amorphous In2O3–HfO2–ZnO (63.9 mol% In2O3, 19.7 mol% HfO2, 16.4 mol% ZnO) | ML-r2SCAN+rVV10 (remark: a learned potential made the glass) | formation energy per atom (E_form) -2.04 eV per atom
amorphous Ta2O5–Al2O3 (58 mol% Ta2O5, 42 mol% Al2O3) | ML-r2SCAN+rVV10 (remark: a learned potential made the glass) | formation energy per atom (E_form) -3.09 eV per atom
amorphous Ir8Si42H50 (at.%, 2.156 g/cm3) | ML-r2SCAN+rVV10 (remark: a learned potential made the glass) | formation energy per atom (E_form) 0.05 eV per atom
amorphous La82Lu18 oxide | ML-r2SCAN+rVV10 (remark: a learned potential made the glass) | formation energy per atom (E_form) -3.67 eV per atom
amorphous SiO2–SrO–Al2O3 (65.6 mol% SiO2, 28.6 mol% SrO, 5.8 mol% Al2O3) | ML-r2SCAN+rVV10 (remark: a learned potential made the glass) | formation energy per atom (E_form) -3.14 eV per atom
amorphous Te73Ge18Mo9 oxide | ML-r2SCAN+rVV10 (remark: a learned potential made the glass) | formation energy per atom (E_form) -1.33 eV per atom
amorphous Bi2O3-Al2O3 (molar ratio 64:36) | ML-r2SCAN+rVV10 (remark: a learned potential made the glass) | formation energy per atom (E_form) -1.98 eV per atom
amorphous Ge46Sn29Hf25 oxide | ML-r2SCAN+rVV10 (remark: a learned potential made the glass) | formation energy per atom (E_form) -2.18 eV per atom
amorphous SiO2–Y2O3–SrO (65 mol% SiO2, 22.7 mol% Y2O3, 12.3 mol% SrO) | ML-r2SCAN+rVV10 (remark: a learned potential made the glass) | formation energy per atom (E_form) -3.37 eV per atom
amorphous Al0.37Te0.35B0.28O0.46N0.81 | ML-r2SCAN+rVV10 (remark: a learned potential made the glass) | formation energy per atom (E_form) -1.28 eV per atom
amorphous Y84H16 (at.%, 2.359 g/cm3) | ML-r2SCAN+rVV10 (remark: a learned potential made the glass) | formation energy per atom (E_form) -0.06 eV per atom
amorphous Si44Ge15Te41 | ML-r2SCAN+rVV10 (remark: a learned potential made the glass) | formation energy per atom (E_form) 0.10 eV per atom
amorphous Ca38Se55S7 (at.%) | ML-r2SCAN+rVV10 (remark: a learned potential made the glass) | formation energy per atom (E_form) -1.36 eV per atom
amorphous Si55Al28Ni17 oxide | ML-r2SCAN+rVV10 (remark: a learned potential made the glass) | formation energy per atom (E_form) -2.88 eV per atom
amorphous P2O5–Bi2O3 (67 mol% P2O5, 33 mol% Bi2O3) | ML-r2SCAN+rVV10 (remark: a learned potential made the glass) | formation energy per atom (E_form) -2.04 eV per atom
amorphous La2O3–Lu2O3–HfO2–ZrO2 (44.9 mol% La2O3, 12.6 mol% Lu2O3, 25.2 mol% HfO2, 17.3 mol% ZrO2) | ML-r2SCAN+rVV10 (remark: a learned potential made the glass) | formation energy per atom (E_form) -3.74 eV per atom